Surrogate-model predictions

estimated r²SCAN+rVV10 run on bct In(101)/orthorhombic Sr3P4(100) (remark: this method failed a lab check: work of separation) finished: work of separation = 1.1 J/m²